Estimated by a model fitted to DFT

Calculations on AuSn(101̄1)/nickel(110) with estimated r2SCAN+rVV10 yield a work per unit area to separate the interface into two free surfaces of 3.2 J m⁻².